Estimates, from a fitted model

# ML-estimated highest zone-center phonon frequency [cm-1]; ML-estimated Young's modulus [GPa]; ML-estimated bulk modulus [GPa]; ML-estimated thermal conductivity k [W/(m K)]
Eu2Ir2S7 = 380 110 90 4.34
cubic lithium chlorate (LiClO3) (P213, cubic) = 1000 39 28 1.64
PH2Cl5 = 1600 10 6.7 1.32
Na2N2 = 1300 50 32 8.9
LiScCr4O8 = 720 200 190 5.4
rubidium thulium fluoride (RbTmF4) = 450 57 48 2.16
ZnFePO4 = 1100 110 90 2.37
lithium copper silicide (Li3Cu2Si3) = 490 120 70 33.1
Pb0.4Sn0.4In0.2Te0.95Pr0.05 = 87 50 37 0.64
tantalum zinc oxide (Ta2Zn4O9) = 810 150 150 3.33
BaAsO3 = 830 73 58 2.10
gallium germanide (Ga0.24Ge0.76) = 260 90 62 22.0
Ge0.7Ti0.3O2 = 900 270 180 8.3
Br4CdNa2 = 190 21 19 0.78
Ca2CuS2Cl2 = 380 54 48 1.65
zinc iron arsenide (Zn7Fe2As6) = 270 90 69 5.2
LaCuB5O10 = 1500 160 120 4.53
SnSiO4 = 1000 200 130 19.6
chromium cobalt tungsten oxide (Cr2CoWO6) = 750 220 190 4.70
LiY(CN2)2 = 2200 69 72 6.0
Sc3RhN = 470 150 130 8.5
lithium bismuth selenide (LiBiSe2) = 220 52 40 0.81
orthorhombic Sr2Si3Se (Fddd, orthorhombic) = 420 79 51 2.84
monoclinic MgHAu2 (P21/c, monoclinic) = 640 90 100 69